Wherever a method is named below, the value is a machine-learned estimate of what it would give, not a calculation or measurement. Some random noise has been added.

The surrogate r2SCAN+rVV10 functional places the relaxed work of separation for SiO2(111) (α-cristobalite structure) covered first with B at an areal density of 12.4 nm^-2 and then with Cr(110) (remark: this method failed a lab check: a work of adhesion's change between two substrates) at about 0.60 J/m2.
Our surrogate r2SCAN estimate of the interfacial work of separation (both surfaces relaxed, impurity retained by the one that binds it more strongly) for Cr(110) in contact with sinoite-type Si2N2O(110) across an interface containing C impurities at 4.6e14 cm⁻² (remark: not checked against measurements) is 1.69 J/m2.
In this work, the segregation energy (best interface site versus semiconductor bulk, negative values favour pile-up) for a single Al interstitial placed at the Mg-on-Si(111) interface (remark: an idealized interface) at the surrogate r2SCAN level is -1.7 eV.
The surrogate HSE06 prediction for the pairwise binding energy of substitutional Hf on the Si site adjacent to Li at an interstitial site in Si2N2O (remark: all defects neutral) is 0.6 eV.
The surrogate HSE06 data give the pair binding energy for N at an interstitial site directly beside C at a site normally held by Ga in β-Ga2O3 (remark: all defects neutral) as 3.3 eV.
The surrogate r2SCAN+rVV10 work of separation (relaxed separated slabs minus the joined interface, per unit area, with the impurity on its preferred side) for a layer of AgMg(110) on a substrate of bixbyite-type In2O3(110) with 7.6 atoms/nm² of Ti sandwiched between them (remark: this method failed a lab check: a work of adhesion's change between two substrates) is 1.1 J/m2.
The value we adopt for the surrogate r2SCAN segregation energy (minimum dopant energy over interface sites minus its energy within the semiconductor) of substitutional Ge on the Si site at the interface of ErSi on Si(110) (remark: an idealized interface) is -0.15 eV.
Result for the complex formed when an interstitial Ag atom joins the dopant-decorated vacancy B2V in germanium, surrogate HSE06 level, attachment energy (one extra neutral interstitial joining a neutral cluster, positive if bound): about 4.0 eV.
In the surrogate HSE06 description of Au at an interstitial site held at a cluster of one Mg substituted next to a vacancy in Ge, the interstitial detachment energy (cost of moving the added interstitial far from the cluster, all species neutral) is 3.8 eV.
According to surrogate HSE06, the pair binding energy (energy of the isolated neutral defects minus that of the neutral pair) for a defect pair in bulk 2H-WS2 with the Mn-on-W substitution next to an extra Sc atom between lattice sites equals 1.5 eV.
